# Machine-learning estimates (not simulated directly)

With ML-r2SCAN+rVV10, we obtain for Ca2P2S6(010) (No. 2) an ionization potential of 6.34 eV.
With ML-r2SCAN+U+rVV10, we obtain for KCuO2(110) (No. 63) an ionization potential of 4.07 eV.
With ML-r2SCAN+rVV10, we obtain for MgZn2Te3(100) (No. 36) an ionization potential of 5.83 eV.
Calculations on SrAg2GeS4(001) (No. 121) with ML-r²SCAN yield an ionization potential of 5.42 eV.
Calculations on K2Rb4CdHg2Se6(10-11) (No. 166) with ML-r²SCAN yield an ionization potential of 3.81 eV.
With ML-r²SCAN, we obtain for Sr2YBiO6(111) (No. 201) an ionization potential of 4.62 eV.
Calculations on the (100) surface of Zn2HgSe3 (Imm2) with ML-r²SCAN yield an ionization potential of 5.86 eV.
Calculations on the (110) surface of Cd5SeS4 (I-4) with ML-r2SCAN+rVV10 yield an ionization potential of 6.24 eV.
Calculations on Ga2AlAsS3(010) (No. 8) with ML-r²SCAN yield an ionization potential of 5.98 eV.
With ML-r²SCAN, we obtain for MgNb2O6(001) (No. 12) an ionization potential of 7.13 eV.
Calculations on Cs3LaSe3(100) (No. 198) with ML-r2SCAN+rVV10 yield an ionization potential of 3.40 eV.
Calculations on AgAuF6(32-51) (No. 148) with ML-r²SCAN yield an ionization potential of 8.06 eV.